ML-r²SCAN gives glassy titanium-carbon-nitrogen (35 at.% Ti, 23 at.% C and 42 at.% N, 3.587 g/cm3) (remark: a learned potential made the glass) a static dielectric constant ε0 of 14.8. ML-r²SCAN+rVV10 gives tetragonal SrTiN2(001) deposited on cubic Na(110), fit 2 (remark: this method failed a lab check) a work of separation per unit area of 0.54 J/m². ML-DFT-LDA predicts that Lu3Hf3W14 (Amm2) has an enthalpy of formation of 0.01 eV per atom. ML-r²SCAN+rVV10 with HSE06 band edges predicts that the point defect Ag_Ga in ordered AgGaTe1.5S0.5 (C2, No. 5) (under the most favorable growth conditions for the defect) (remark: further charges may be stable) has a defect formation energy with EF halfway between the VBM and CBM of 0.86 eV. ML-r²SCAN gives glassy Ge15.9Ti14.6Ga3.4O66.1 (remark: a learned potential made the glass) a static dielectric constant ε0 of 12.1. ML-r²SCAN predicts that a (001)-oriented La4Ni3O4S2Se2Te surface (I-4m2, No. 119) has an ionization potential of 5.52 eV. ML-r²SCAN gives the ScGa/CdZnTe2(001) contact an interfacial energy γ of -0.31 J/m². ML-r²SCAN+rVV10 predicts that the (20-1) surface plane of gallium sulfide Ga2S5 (C2/m, No. 12) has a surface energy γ of 0.14 J/m².